Estimates for ideal, clean interfaces

* ScAlN₂(010) [wurtzite (10-10)]/BiNbO₄(010) junction: ML-estimated r²SCAN+rVV10 ideal work of separation (W_sep) 1.7 J/m²
* Cmcm Hf3AlN(001) on Pnma IrGe(011): ML-estimated r²SCAN+rVV10 ideal work of separation (W_sep) 3.6 J/m²
* Au(100)/CoAl₂O₄(100) junction: ML-estimated r²SCAN+rVV10 (remark: this method failed a lab check: work of separation) ideal work of separation (W_sep) 1.1 J/m²
* Cs₂S₃(010)/La₃TaO₇(100) junction: ML-estimated r²SCAN+rVV10 ideal work of separation (W_sep) 1 J/m²
* Pm-3m HoTl(110) on Cmc21 Gd3GaO6(110): ML-estimated r²SCAN+rVV10 (remark: this method failed a lab check: work of separation) ideal work of separation (W_sep) 1.7 J/m²
* Fm-3m TaC(100) on R-3m SmSI(0001): ML-estimated r²SCAN+rVV10 (remark: this method failed a lab check: work of separation) ideal work of separation (W_sep) 0.4 J/m²
* P-3m1 SiTe2(0001) on Pnma PdGe(111): ML-estimated r²SCAN+rVV10 ideal work of separation (W_sep) 1.1 J/m²
* FeSn(20-21)/PdCoO₂(01-12) junction: ML-estimated r²SCAN+rVV10 ideal work of separation (W_sep) 1.9 J/m²
* interface between Pd(001) and YF₃(001): ML-estimated r²SCAN+rVV10 (remark: this method failed a lab check: a work of adhesion's change between two substrates) separation work 0.8 J/m²
* Fd-3m YIr2(100) on Pnma Ba3GeO(010): ML-estimated r²SCAN+rVV10 (remark: this method failed a lab check: work of separation) ideal work of separation (W_sep) 1.6 J/m²
* BaMg₂P₂(0001)/GaSe(0001) [P6₃/mmc] junction: ML-estimated r²SCAN+rVV10 ideal work of separation (W_sep) 0.3 J/m²
* Mg(0001)/BP(111)A junction: ML-estimated r²SCAN+rVV10 (remark: this method failed a lab check: work of separation) ideal work of separation (W_sep) 1.9 J/m²
* BaNbO₃(100)/TaB(010) junction: ML-estimated r²SCAN+rVV10 ideal work of separation (W_sep) 3.1 J/m²
* IrP₃(100)/SrHfO₃(010) junction: ML-estimated r²SCAN+rVV10 ideal work of separation (W_sep) 1.1 J/m²
* Sn(110)/CuGaTe₂(110) junction: ML-estimated r²SCAN+rVV10 (remark: this method failed a lab check: work of separation) ideal work of separation (W_sep) 0.7 J/m²
* Pmmn CuTe(001) on P4/mmm TiAlN2(001) [rock salt (100)]: ML-estimated r²SCAN+rVV10 ideal work of separation (W_sep) 1.2 J/m²
* NiTe₂(0001)/HfMo₂(111) junction: ML-estimated r²SCAN+rVV10 ideal work of separation (W_sep) 3.1 J/m²
* Cu₃Ge(001)/ZnGeO₃(0001) junction: ML-estimated r²SCAN+rVV10 (remark: this method failed a lab check: work of separation) ideal work of separation (W_sep) 1.2 J/m²
* Re(10-11)/CaCN₂(01-12) junction: ML-estimated r²SCAN+rVV10 (remark: this method failed a lab check: work of separation) ideal work of separation (W_sep) 1.2 J/m²
* P63/mmc Re(10-11) on Fm-3m Ag(111): ML-estimated r²SCAN+rVV10 ideal work of separation (W_sep) 3.4 J/m²
* Nb₂₁S₈(100)/Ta₃B₂(110) junction: ML-estimated r²SCAN+rVV10 ideal work of separation (W_sep) 4.5 J/m²
* ZrRh₃(110)/SiC₂N₄(110) junction: ML-estimated r²SCAN+rVV10 (remark: this method failed a lab check: work of separation) ideal work of separation (W_sep) 1.7 J/m²
* CoGe₂(111)/Pt₂Si(100) junction: ML-estimated r²SCAN+rVV10 ideal work of separation (W_sep) 2.4 J/m²
* Fm-3m LaS(100) on P63/mmc YCuO2(11-20): ML-estimated r²SCAN+rVV10 (remark: this method failed a lab check: work of separation) ideal work of separation (W_sep) 1.5 J/m²